Machine-learning estimates for possibly hypothetical materials.

indium phosphide InP2 (Pbam), P vacancy by ML-HSE06 (remark: further charges may be stable) → transition level above valence band (+1/0) 0.76 eV
amorphous Al45B34As21 oxide by ML-r²SCAN+rVV10 (remark: a learned potential made the glass) → Young's modulus 75 GPa
Ga2 Ir1 La2 N2 Os1 (P4mm), neutral Ir vacancy, under iridium-rich conditions by ML-r²SCAN → formation energy 1.32 eV
interface of InGaSb (In content 25%) with AlPSb (Sb content 62.5%), strained to Al0.9375Ga0.0625Sb (001) by ML-HSE06 with spin–orbit coupling (remark: this method failed a lab check) → hole barrier from the first layer into the second 0.54 eV